Estimates, from a fitted model

For each compound: ML-estimated transverse sound speed [mm/μs]; ML-estimated volume per atom [Å³]; ML-estimated formation enthalpy [eV/at.]; ML-estimated volume modulus [GPa]
Ti0.94Nb0.06S2 3.00 19.2 -1.43 46.0
CaNa2Ge0.6Si0.4O4 3.24 13.5 -2.56 70
KRb2Cl3 1.81 34 -2.25 17.0
Zr1.12Ir0.98Nb0.009Sb0.891 2.51 20 -1.01 158
Ba2Y2Si3O11 3.09 14.5 -3.52 91
CaMn3Pd5 2.35 16.6 -0.47 110